Y5HgSe4 (I4/m) | ML-r2SCAN+rVV10 | volume per atom 25 Å3/atom
NbRbSe₂ (P2₁/m, #11) | ML-r2SCAN+rVV10 | Fermi-level density of states 0.29 per eV per atom
HgSCl (C2/m, #12) | ML-r2SCAN+rVV10 | crystallographic density Dx 5.9 g/cm3
IrRuCuSi (F-43m, #216) | ML-r2SCAN | formation energy E_f calculated with spin–orbit coupling (SOC) -0.3 eV atom⁻¹